| formula | symmetry | case | theory | remark | result |
|---|---|---|---|---|---|
| tetragonal Ba2CaPd4Sb3 | P-4m2 | - | ML-r²SCAN+rVV10 | - | CIELAB lightness L* 69.0 |
| orthorhombic Zr2Ni4AlSi | Amm2 | - | ML-DFT-r2SCAN | - | fraction of daylight transmitted by a 10-nm-thick film 20.4 % |
| Al3FeO | Pm-3m | - | ML-DFT-r2SCAN | - | relative change in magnetic moment per unit volumetric strain, (dM/M)/(dV/V) 2.63 |
| Y2MnTe4 | R-3m | - | ML-optB88-vdW | - | magnetization 0.001 T |
| CaSc4Te2P5Ru3 | P63/mmc | - | ML-r²SCAN+rVV10 | - | absorptive part of the interband relative permittivity at 2 eV 12.6 |
| orthorhombic YOsO2 | Pnma | - | ML-DFT-r2SCAN | - | absorptive part of the interband relative permittivity at 5 eV 3.45 |
| hexagonal Th3SeS2 | P-6m2 | - | ML-DFT-r2SCAN | - | modulus of hydrostatic compression 111 GPa |
| orthorhombic MgCe2LuBi4 | Imma | - | ML-DFT-r2SCAN | - | absorptive part of the interband relative permittivity at 5 eV 8.8 |
| SrCaMnGaO5 | C2 | - | ML-r²SCAN+U | - | Debye temperature (Θ_D) 514 K |
| CaBe2Ge2-type LaNi2As2 | - | - | ML-DFT-r2SCAN | - | solar absorptance of an opaque sample 46.7 % |
| Y2AgP2O | C2/m | - | ML-r²SCAN shifted to the HSE06 gap | - | optical absorption edge at 10 μm⁻¹ (direct transitions only) 1.48 eV |
| orthorhombic Ba2GeAs2 | Cmce | T = 300 K | ML-DFT-r2SCAN | - | percentage of κ_lat carried by phonon coherences 8.8 |
| orthorhombic Sr2LaTa3O11 | Immm | (110) surface plane, from the bulk band edges | ML-DFT-r2SCAN | - | EA 2.51 eV |
| tetragonal Cr2Ir2GeSiAs2 | P-4m2 | - | ML-DFT-r2SCAN | - | optical reflectivity R at 633 nm 48.0 % |
| orthorhombic CaPtPdAl5 | Imm2 | - | ML-DFT-r2SCAN | - | min. plasma freq. 4.60 eV |
| orthorhombic Ca3BaAl4O10 | Pca21 | - | ML-r²SCAN shifted to the HSE06 gap | - | index of refraction n for 589 nm light 1.73 |
| tetragonal MnPt5Bi | P4/mmm | - | ML-DFT-r2SCAN | - | ε_2 at 633 nm 31.2 |
| a-B45N20H35 (mass density 2.492 g cm⁻³) | - | - | ML-r²SCAN+rVV10 | a learned potential made the glass | mean bond length 1.624 angstrom |
| Ca3NiIn3Ge2 | P-62m | - | ML-DFT-r2SCAN | - | average elastic wave velocity v_m 3.10 km/s |
| monoclinic Ra3Fe2Ta6O21 | C2/c | - | ML-r²SCAN+U | - | energy separation to the next conduction band of the same spin 0.01 eV |
| cubic Cu2SbNb | Fm-3m | - | ML-DFT-r2SCAN | - | absorptive part of the interband relative permittivity at 3 eV 16.6 |
| tetragonal La2Pd3GaAs4 | P-4m2 | - | ML-DFT-r2SCAN | - | small-sphere absorption in water over the 700–1350 nm range 6.32 μm²/μm³ |
| rhombohedral Zr3Ni4Ge2Hf2 | R-3m | - | ML-DFT-r2SCAN | - | unscreened Drude plasma energy 2.56 eV |
| tetragonal MnFe2S4 | I-42m | T = 300 K | ML-r²SCAN+rVV10 | - | median group velocity v_g of the heat carriers 2.33 km/s |
| rhombohedral Sc2TaRe3 | R-3m | - | ML-DFT-r2SCAN | - | C11 313 GPa |
| orthorhombic Sr6Zr3Sc3Zn4 | F222 | - | ML-DFT-r2SCAN | - | optical reflectivity R at 450 nm 50.4 % |
| LiPr4IrO8 | Cmmm | - | ML-r²SCAN and HSE06 | - | I_IR of the strongest band 1926 km/mol |
| Ca2GaZn2 | C2/c | - | ML-DFT-r2SCAN | - | volume 22.3 Å³ per atom |
| Li3YN2 | P21/c | - | ML-DFT-r2SCAN | - | equivalent Debye temperature for the first phonon frequency moment 726 K |
| monoclinic Mg3Ni2BiO | C2/m | - | ML-r²SCAN+rVV10 | - | formation energy per atom including spin-orbit coupling -0.75 eV atom⁻¹ |
| tetragonal Sc2Rh4AuSn3 | P-4m2 | - | ML-DFT-r2SCAN | - | mass density 9.4 g/cm³ |
| rhombohedral AuBi2Te | R-3m | - | ML-r²SCAN+rVV10 | - | magnetization M 0.000 μB per atom |